ML-r2SCAN gives crystalline VW on amorphous ZrO2 (remark: a learned potential made the glass) a unrelaxed work of separation of 3.5 J/m².
ML-HSE06 predicts that the potassium thallium iridium oxide K2Tl2IrO6 (C2/m, no. 12) has a predicted band gap of 0.6 eV.